Values estimated by a neural network for real and hypothetical materials (not simulated directly):

1. BeAl2SiAs4 [I-42m]: ML-DFT (r2SCAN) heat of formation -0.44 eV atom⁻¹
2. Na3ZnSb3 [C2/m]: ML-r2SCAN+rVV10 estimated bandgap 0.00 eV
3. film of NiGe(001) on BAs(110): ML-r2SCAN+rVV10 (remark: this method failed a lab check) work of interfacial separation 1.70 J m⁻²
4. WTaOx glass (W:Ta = 51:49): ML-DFT (r2SCAN) (remark: a learned potential made the glass) static k value 14.9
5. MnVTe4P2S4 [Cm]: ML-r2SCAN+U bulk elastic modulus 18.6 GPa
6. Li2SiSe2O [Cmc21]: ML-DFT (r2SCAN) shear modulus of elasticity 19.0 GPa
7. Ba3NpS6 [R-3c]: ML-hybrid DFT (HSE06) estimated bandgap 2.01 eV
8. a-SiO2/a-HfO2 heterostructure with a ternary oxide interlayer of 50 cation% Ag and 50 cation% Tc: ML-DFT (r2SCAN) (remark: a learned potential made the glass; this method failed a lab check; the HfO2 is largely crystalline) V_t shift -0.639 V
9. (110)-oriented NbNi surface [I213]: ML-RPBE RPBE-calculated sulfur adsorption energy ΔE_S* -2.74 eV
10. 1L SnS supported on RuAl(110): ML-r2SCAN+rVV10 with HSE06 band edges (remark: this method failed a lab check) n-type Schottky barrier 0.92 eV
11. HgS [P3221], Li atom occupying a Hg lattice site (Li_Hg), in the growth that favours it most: ML-r2SCAN+rVV10 with HSE06 band edges (remark: further charges may be stable) formation energy with the Fermi level at midgap 0.49 eV
12. Cu(001) bonded to Li2CO3(001): ML-r2SCAN+rVV10 with HSE06 band edges n-type Schottky barrier 3.72 eV
13. NdSb [Pm-3m]: ML-DFT (r2SCAN) bare plasma frequency ω_pl 3.70 eV
14. PbSn0.75Hf0.25O3/LaY0.75Al0.25O3 heterojunction, (001) orientation, at the in-plane lattice constant of SrZr0.25Hf0.75O3: an ML model of a dielectric-dependent hybrid with spin–orbit coupling (remark: this method failed a lab check) conduction band offset E_c(second layer) − E_c(first layer) 2.74 eV
15. C9H8O4Pb [P-1]: ML-r2SCAN+rVV10 hole effective mass 5.7 mₑ
16. Ca5Si3Ge2H5 [P4/mbm]: ML-DFT-PBEsol room-temperature resistivity 46.1 micro-ohm cm
17. film of BeS(100) on Ba2HfS4(001): ML-r2SCAN+rVV10 (remark: this method failed a lab check) work of interfacial separation 0.98 J m⁻²
18. (10-14)-oriented Tl2MnGeCl6 surface [R-3], from the bulk band edges: ML-hybrid DFT (HSE06) IP 6.42 eV
19. Li4Mg2GeSe2 [I-4m2], neutral Se vacancy defect (Vac_Se), Se-rich: ML-r2SCAN+rVV10 formation enthalpy 4.90 eV
20. β-Ca, dilute-limit Sb incorporation: ML-DFT (r2SCAN) heat of solution with respect to the pure elemental solute -2.17 eV
21. MgOs2O6 [P-31m]: ML-hybrid DFT (HSE06) estimated bandgap 1.99 eV
22. Nd2BeO4 [Pna21], F atom occupying an O lattice site (F_O): an ML model of the study of a defect (r2SCAN, against HSE06's band edges, with one trapped carrier's self-interaction removed) (remark: further charges may be stable) ΔH_f of the defect at E_F = E_VBM + E_g/2 in its most favorable growth limit -1.17 eV
23. Pb3Nb/a-HfO2 stack: ML-DFT (r2SCAN) (remark: a learned potential made the glass; this method failed a lab check) gate electrode EWF 4.13 eV
24. Au3Be/a-ZrO2 stack: ML-DFT (r2SCAN) (remark: a learned potential made the glass; this method failed a lab check) gate electrode EWF 4.21 eV